# Learned estimates of DFT results for known or invented materials (not first-principles results)

With ML-HSE06 with spin–orbit coupling, we obtain for ZnTe/GaAs0.0625Sb0.9375 on Hg0.3125Cd0.6875Se(110) (remark: this method failed a lab check) an E_c(GaAs0.0625Sb0.9375) - E_c(ZnTe) of -0.70 eV.
With ML-r2SCANh, we obtain for CsNa3Li12Ge4O16 (space group I4/m) an electronic contribution to the dielectric constant of 2.72.
Calculations on KMgF3 (100) grown on Ca2Si (001) with ML-r2SCAN+rVV10 with HSE06 band edges yield an E_v(KMgF3) - E_v(Ca2Si) of -7.23 eV.
With ML-r²SCAN, we obtain for La4Rh3Pd (space group C2/m) a B_0 of 73 GPa.
With ML-r²SCAN, we obtain for a (102)-oriented surface of Y2RhP (space group Amm2) a work function Φ of 3.42 eV.
Calculations on Nd2O2Se (01-11) grown on NaLuS2 (10-14) with ML-r2SCAN+rVV10 with HSE06 band edges (remark: 4f levels left out) yield an E_v(Nd2O2Se) - E_v(NaLuS2) of 0.28 eV.
With ML-r2SCAN+rVV10, we obtain for Li2AlZrSb8Te15N (space group C2) a shear modulus G of 14.7 GPa.
With ML-r2SCAN+rVV10, we obtain for a-Si41Sb16Te26Se17 (remark: a learned potential made the glass) a density of 4.25 g/cm³.
With ML-r2SCAN+rVV10, we obtain for SnF3 (space group P42/mcm) a valence-band hole effective mass of 1.48 m_e.
With ML-r²SCAN, we obtain for a dilute solid solution of ruthenium in body-centered cubic niobium metal an enthalpy of solution from the pure element of -1.14 eV.
With ML-r²SCAN, we obtain for BaYbHf2O6 (space group Pmn2_1) a valence-band hole effective mass of 30.6 m_e.
With ML-r2SCAN+rVV10, we obtain for Nd3S2Br5 (space group Pnma) an enthalpy of formation of -2.28 eV/atom.